Estimates, from a fitted model

# ML-estimated energy of formation [eV/atom]; ML-estimated Debye temperature θ_D [K]; ML-estimated polycrystalline bulk modulus [GPa]; ML-estimated room-temperature thermal conductivity [W/(m K)]; ML-estimated Young's modulus [GPa]
InCuRh2 = -0.27 300 180 70 168
TiIn2 = -0.23 280 80 18 118
Cu3AsS3 = -0.26 210 42 0.8 37.8
Se0.8Te0.2 = -0.01 160 17 1.2 32.7
cubic HfAl0.77Zn2.23 (Pm-3m) = -0.38 340 110 37 166
Ge1.16Si1.84Bi4O12 = -1.97 350 73 1.9 110
Ni8Pd = -0.03 430 180 150 207
Rb6Ni3IrO8 = -1.39 220 41 1.5 44.8
In0.04Si5Bi4.96O17.05 = -2.27 370 70 1.9 105
cubic Li8SnTe6 (F-43m) = -0.94 190 23 1.5 28.5
Ni4B2.4Sn0.6 = -0.30 450 200 18 219
CaIn3 = -0.41 200 43 53 52
Na5Si3 = -0.09 340 27 1.6 33.8
Gd8O23SeSi6 = -3.53 430 140 2.6 156
CeZn13 = -0.20 340 80 27 135
hexagonal PtCu2 (P6/mmm) = -0.12 310 190 170 171